Cs3RbPtTe [P21/m], (10-1) surface; an ML model of the study of adsorption in HSE06+D4 (starting from r²SCAN's structures); OH adsorption energy (HSE06+D4) -0.3 eV
BeGeSe2 [Pmc21], (010) surface; ML-r²SCAN; adsorption energy E_ads of H at the r2SCAN level 1.1 eV
Pt6Si5 [P2_1/m, monoclinic], (100) facet; ML-RPBE; RPBE-calculated adsorption energy E_ads for CO -0.9 eV
Ho3CuSnS7 [P6_3, hexagonal], (11-21) facet; an ML model of the study of adsorption in HSE06 (starting from r²SCAN+rVV10's structures); energy of sulfur adsorption with the Heyd–Scuseria–Ernzerhof (HSE06) functional -0.2 eV
AuMg2InSe4 [Cm, monoclinic], (010) facet; ML-RPBE; E_ad of H using RPBE 0.7 eV
Sc6NiRu [I4/mmm], (001) surface; ML-RPBE; E_ad of H using RPBE -0.8 eV
Ag3Rh7 [C2/m, monoclinic], (20-1) facet; ML-RPBE; E_ad of N using RPBE 0.3 eV
Sc6Ni16Al7 [Fm-3m, cubic], (110) facet; ML-RPBE; E_ad of O using RPBE -2.6 eV
Ag5Au4Si2 [P2/m, monoclinic], (100) facet; an ML model of the study of adsorption in HSE06+D4 (starting from r²SCAN's structures); H adsorption energy (HSE06+D4) 0.0 eV
Co2ZnAl [Fm-3m, cubic], (110) facet; ML-r²SCAN; adsorption energy E_ads of S at the r2SCAN level -2.4 eV
Pb6InTe8 [R-3], (01-15) surface; ML-RPBE; E_ad of N using RPBE 1.6 eV
Mn2FeIr [I-4m2, tetragonal], (116) facet; ML-RPBE; E_ad of H using RPBE -0.5 eV
RhAuZn2 [P-3m1, trigonal], (10-10) facet; ML-r²SCAN; adsorption energy E_ads of F at the r2SCAN level -0.5 eV
Ti3O5 (trititanium pentoxide) [C2/c, monoclinic], (100) facet; ML-r²SCAN; adsorption energy E_ads of O at the r2SCAN level -1.3 eV
Li3Zn2In3Se4S4 [P2_1/m, monoclinic], (001) facet; ML-r²SCAN; adsorption energy E_ads of H at the r2SCAN level 1.0 eV
MnSn2Te4 [R-3m], (0001) surface; ML-RPBE; RPBE-calculated adsorption energy E_ads for OH 1.4 eV